Surrogate-model predictions

[ML-estimated HSE06] ZrSiO4 in I41/amd, Mn on Zr's site next to Y on Zr's site (remark: shallow levels aren't counted): ε(1−/2−) − Ev = 2.86 eV
[surrogate HSE06] cuprite cuprous oxide, Re_Cu–Ba_Cu center (remark: shallow levels aren't counted): ε(2+/1+) − Ev = 1.12 eV
[ML-HSE06] ferroelectric orthorhombic hafnium oxide, W_Hf–Ti_Hf center (remark: shallow levels aren't counted): ε(1+/0) − Ev = 3.49 eV
[ML-HSE06] ordered Hf0.5Zr0.5O2 in Pc, no. 7, V_Zr–Be_Hf center, ordered alloy phase (remark: shallow levels aren't counted): ε(1−/2−) − Ev = 1.65 eV
[ML-estimated HSE06] h-boron nitride, Se_N–Mg_B center (remark: shallow levels aren't counted): ε(1+/0) − Ev = 1.37 eV
[ML-estimated HSE06] monoclinic gallium oxide, N_i–Al_Ga center (remark: shallow levels aren't counted): ε(1+/0) − Ev = 2.37 eV
[ML-HSE06] 4H-silicon carbide in P6_3mc, no. 186, Lu_C–Bi_C center (remark: shallow levels aren't counted): ε(1+/0) − Ev = 1.87 eV
[surrogate HSE06] GaAs (gallium arsenide), Cr_i–V_Ga center (remark: shallow levels aren't counted): ε(1−/2−) − Ev = 1.11 eV
[ML-estimated HSE06] low quartz (silica), Na_i–Na_i center (remark: shallow levels aren't counted): ε(2+/0) − Ev = 5.13 eV
[estimated HSE06] AlN (aluminum nitride), H_i–Te_N center (remark: shallow levels aren't counted): ε(2+/0) − Ev = 2.67 eV
[estimated HSE06] alpha-quartz GeO2 in P3121, Ba on Ge's site next to P on Ge's site (remark: shallow levels aren't counted): ε(1+/0) − Ev = 1.8 eV
[ML-estimated HSE06] 2H-molybdenum disulfide, W_Mo–Re_Mo center (remark: shallow levels aren't counted): ε(1+/0) − Ev = 0.98 eV